Values estimated by a neural network for known or invented materials (not first-principles results)

Calculations on Ca3Ir4Ga4 (I-43m, cubic) with ML-DFT-PBEsol yield a formation energy per atom of -0.56 eV atom⁻¹.

Calculations on amorphous SiO2/HfO2 with an oxide layer of Pm with ML-DFT-r2SCAN (remark: a learned potential made the glass; this method failed a lab check; the HfO2 is largely crystalline) yield a change in threshold voltage of -0.546 V.

With ML-DFT-r2SCAN, we obtain for YMg2Au4N (R-3m, rhombohedral) a formation energy per atom of -0.69 eV atom⁻¹.

With ML-DFT-HSE06, we obtain for Sr2La2YCoWO11 (Pmn2_1, orthorhombic) a predicted band gap of 3.38 eV.